Machine-learning estimates, not calculations

Q: What does ML-predicted HSE06 hybrid DFT give for the boron-fluorine pair (B_C–F_i) in diamond (C)?
A: The binding energy (positive if they attract) (Fermi level at the conduction band's bottom) is -1.4 eV.

Task: estimate the ML-estimated HSE06 hybrid DFT result for the titanium-iron pair (Ti_In–Fe_i) in bixbyite In2O3 (#206) (remark: shallow levels aren't counted).
Answer: transition level above valence band (+2/+1) 2.15 eV